Machine-learning estimates, not calculations

P63/mmc Zr2InN(0001) on I-42d AgAlS2(101) by ML-predicted r2SCAN+rVV10 (remark: this method failed a lab check: work of separation) => work of separation 2.7 J/m²
Co2FeSi(111) [Fm-3m]/Na(111) [Im-3m] junction by ML-predicted r2SCAN+rVV10 => work of separation 1.6 J/m²
YPt2(110) [Fd-3m]/YScO3(100) [Pnma] junction by ML-predicted r2SCAN+rVV10 (remark: this method failed a lab check: work of separation) => work of separation 1.8 J/m²
TiGa3(101) [I4/mmm]/Si(100) [Fd-3m] junction by ML-predicted r2SCAN+rVV10 (remark: this method failed a lab check: work of separation) => work of separation 2.5 J/m²
Fm-3m CoSi2(111) on Fm-3m HoS(100) by ML-predicted r2SCAN+rVV10 => work of separation 1.7 J/m²
LaCd(100) [Pm-3m]/Cu3Sn(021) [Pmmn] junction by ML-predicted r2SCAN+rVV10 => work of separation 2.4 J/m²
BaSnO3(110) [Pm-3m]/Ag2O(110) [Pn-3m] junction by ML-predicted r2SCAN+rVV10 => work of separation 1.1 J/m²
Pm-3m MgPd(110) on F-43m InSb(100) by ML-predicted r2SCAN+rVV10 (remark: this method failed a lab check: work of separation) => work of separation 1.4 J/m²
FePt(101) [P4/mmm]/Y2C(0001) [R-3m] junction by ML-predicted r2SCAN+rVV10 => work of separation 3.5 J/m²
WSi2(101) [I4/mmm]/Th(111) [Fm-3m] junction by ML-predicted r2SCAN+rVV10 => work of separation 3.4 J/m²
Pm-3m FeNi3(111) on Fm-3m Cu(100) by ML-predicted r2SCAN+rVV10 => work of separation 3.7 J/m²
Y2C(0001) [R-3m]/CdZnTe2(001) [P-4m2] [zincblende (100)] junction by ML-predicted r2SCAN+rVV10 (remark: this method failed a lab check: work of separation) => work of separation 1.9 J/m²
Pm-3n V3Ge(110) on P63/mmc Lu(10-10) by ML-predicted r2SCAN+rVV10 => work of separation 3.6 J/m²
Cmc21 MoP2(010) on Fm-3m RbCl(100) by ML-predicted r2SCAN+rVV10 (remark: this method failed a lab check: work of separation) => work of separation 0.3 J/m²
ZrSiSe(001) [P4/nmm]/AlSb(110) [F-43m] junction by ML-predicted r2SCAN+rVV10 (remark: this method failed a lab check: work of separation) => work of separation 0.2 J/m²
Rh(100) [Fm-3m]/CuSe2(101) [Pnnm] junction by ML-predicted r2SCAN+rVV10 => work of separation 3.3 J/m²